A fitted model's guesses for possibly hypothetical materials:

ML-r²SCAN+U predicts that TiV3Sb2(PO4)6 in P1 has a formation enthalpy of -2.44 eV atom⁻¹.

ML-r2SCAN gives Al4Ir2Li in R-3m a G of 65 GPa.

ML-r²SCAN+rVV10 gives Ba2SeS in P-1 an electron effective mass of 0.47 mₑ.

ML-DD-RSH-CAM predicts that substitutional Zn on the Li site (Zn_Li) in InLiMo3O8 in P3m1 (remark: further charges may be stable) has an E(+/0) - E_VBM of 2.55 eV.

ML-G0W0 with spin-orbit coupling gives Cd6HgTe7 in P31m a predicted E_gap of 1.14 eV.

ML-r²SCAN+rVV10 predicts that F26Ga2H5Ru3 in Cmme has a formation enthalpy of -2.04 eV atom⁻¹.

ML-r²SCAN+rVV10 predicts that a film of Ag(001) on La2SiO5(−101) (remark: this method failed a lab check) has a W_sep of 0.73 J/m2.

ML-r2SCAN predicts that a single Ge ↔ Ni site swap in Ge2Ni in Cmce (charge: 0) has an antisite pair formation energy (nearby sites) of 1.68 eV.

ML-r2SCAN gives the (011) surface of BaFe2 in Imma an E_vac − E_F of 2.01 eV.

ML-r2SCAN gives Ni56B22W22 metallic glass (remark: a learned potential made the glass) a formation energy per atom of -0.01 eV atom⁻¹.

ML-r2SCAN gives GeLa2Si2(1 3 1) in Cmcm an E_vac − E_F of 3.37 eV.

ML-HSE06 with spin–orbit coupling gives the interface of InxGa1−xAs (x = 0.375) with AlxGa1−xAs (x = 0.375) on InP(001) (remark: this method failed a lab check) a VBM of In0.375Ga0.625As relative to Al0.375Ga0.625As of 0.08 eV.

ML-r2SCAN gives Ba2O8SrV2 in R-3m a bulk modulus K of 82 GPa.

ML-r²SCAN+rVV10 with HSE06 band edges predicts that monolayer PbI2 supported on Pd(100) (remark: this method failed a lab check) has an n-SBH of 1.00 eV.

ML-PBEsol predicts that IrNi3Be5 in P3m1 has an electron-phonon resistivity at 300 K of 8.7 μΩ-cm.

ML-r²SCAN+rVV10 with HSE06 band edges gives the I4_1md NbP(001)/Fm-3m K2SnCl6(100) interface, fit 2 (remark: this method failed a lab check) an n-SBH of 0.33 eV.

ML-PBEsol predicts that BaMg3Zn2 in P6/mmm has an electron-phonon resistivity at 300 K of 28.3 μΩ-cm.

ML-r2SCAN predicts that amorphous 63.9SnO2–18.4In2O3–17.7La2O3 (mol%) (remark: a learned potential made the glass) has a static dielectric constant ε_0 of 17.2.

ML-r²SCAN+rVV10 predicts that a film of Pd(001) on ThO2(110) (remark: this method failed a lab check) has a W_sep of 1.42 J/m2.

ML-RPBE gives CoLa2Y(0 0 1) in Pnma a *CO adsorption energy ΔE from RPBE of -2.17 eV.

ML-r²SCAN+rVV10 gives amorphous 69.4ZnO–17.6Sc2O3–12.9WO3 (mol%) (remark: a learned potential made the glass) a modulus of elasticity of 96 GPa.

an ML model of a dielectric-dependent hybrid with spin–orbit coupling gives the interface of AgNbO3 with YInO3 on SrTiO3(001) (remark: this method failed a lab check) a CBM of YInO3 relative to AgNbO3 of 2.05 eV.

an ML model of a dielectric-dependent hybrid with spin–orbit coupling predicts that the interface of AgTaO3 with SrxCa1−xHfO3 (x = 0.5) on KTa0.5Nb0.5O3(001) (remark: this method failed a lab check) has a CBM of Sr0.5Ca0.5HfO3 relative to AgTaO3 of 2.27 eV.

ML-r²SCAN, quasi-harmonic to first order predicts that AcBaGa3O7 in Cmm2 has a direction-averaged linear expansion coefficient α_L(300 K) computed with the r2SCAN functional of 7.3 ppm/K.

ML-r2SCAN gives Ca4H16NpU in R3m a formation enthalpy of -0.55 eV atom⁻¹.

ML-HSE06 gives Ba3CaV2O9 in P63/mmc an ion-clamped dielectric constant of 3.87.

ML-r2SCAN predicts that Al3F20Li6Ta in Cmm2 (at 300 K) has a κ_lat without phonon-isotope scattering of 1.89 W/(m·K).

ML-r2SCAN predicts that Pd3Pt(1 1 2) in I4/mmm has a surface formation energy of 1.62 J/m2.

ML-r²SCAN+rVV10 predicts that a-As71Nb7Se22 (remark: a learned potential made the glass) has a mass density (ρ) of 4.77 g cm⁻³.

ML-r2SCAN predicts that Rb4Li4As2Se2S11 in P21/c has a hole mass of 4.8 mₑ.

ML-r2SCAN gives a-Sb15Te32Se45S8 (remark: a learned potential made the glass) a static dielectric constant ε_0 of 25.6.

ML-r²SCAN with HSE06 band edges gives Cl on O's site in Nb2MoO8 in P1 (in the growth that favours it most) (remark: further charges may be stable) a defect formation energy at mid-gap of 0.49 eV.